Machine-learning estimates, not calculations

ML-predicted HSE predicts that a carbon dopant on an oxygen site next to an oxygen vacancy (CO–VO) in wurtzite zinc(II) oxide (P6₃mc) (remark: shallow levels aren't counted) has an E(+2/+1) - E_VBM of 1.18 eV.
estimated HSE gives a barium dopant on an aluminum site next to a carbon dopant on an aluminum site (BaAl–CAl) in sapphire (aluminium oxide) (remark: shallow levels aren't counted) an E(-1/-2) - E_VBM of 5.46 eV.
estimated HSE gives a lutetium dopant on a hafnium site next to a nitrogen dopant on an oxygen site (LuHf–NO) in polar orthorhombic hafnium dioxide (Pca2₁) (remark: shallow levels aren't counted) an E(+2/+1) - E_VBM of 1.79 eV.
ML-estimated HSE predicts that a chlorine dopant on a carbon site next to a chlorine dopant on a carbon site (ClC–ClC) in 3C-carborundum (remark: shallow levels aren't counted) has an E(+6/+4) - E_VBM of 0.26 eV.
ML-HSE gives a substitutional arsenic impurity next to chromium at an interstitial site (As_Si–Crᵢ) in c-elemental silicon (remark: shallow levels aren't counted) an E(+2/+1) - E_VBM of 0.61 eV.
estimated HSE predicts that a zirconium dopant on an indium site next to an indium vacancy (ZrIn–VIn) in indium gallium zinc oxide (P2/m) (ordered alloy phase) (remark: shallow levels aren't counted) has an E(-1/-2) - E_VBM of 1.2 eV.
estimated HSE gives a chlorine dopant on an oxygen site next to nickel at an interstitial site (Cl_O–Niᵢ) in dicopper oxide (Pn-3m) (remark: shallow levels aren't counted) an E(+1/0) - E_VBM of 1.13 eV.
surrogate HSE gives interstitial Ni next to interstitial vanadium (V, which isn't a vacancy) in beta-Ga2O3 (C2/m) (remark: shallow levels aren't counted) an E(+5/+4) - E_VBM of 1.44 eV.
ML-HSE predicts that a titanium dopant on a tungsten site next to a titanium dopant on a tungsten site (TiW–TiW) in 2H-tungsten disulphide (remark: shallow levels aren't counted) has an E(-2/-3) - E_VBM of 1.37 eV.
ML-estimated HSE predicts that a manganese dopant on a gallium site next to a tungsten dopant on a gallium site (MnGa–WGa) in wurtzite gallium(III) nitride (remark: shallow levels aren't counted) has an acceptor ionization energy (0/-1) of 3.17 eV.
surrogate HSE predicts that a scandium dopant on a germanium site next to manganese at an interstitial site (Sc_Ge–Mnᵢ) in alpha-quartz germanium oxide (remark: shallow levels aren't counted) has an E(+1/0) - E_VBM of 3.7 eV.
ML-predicted HSE predicts that a silicon dopant on a gallium site next to a tellurium dopant on an arsenic site (SiGa–TeAs) in zinc blende gallium(III) arsenide (F-43m) (remark: shallow levels aren't counted) has an E(+2/0) - E_VBM of 1.22 eV.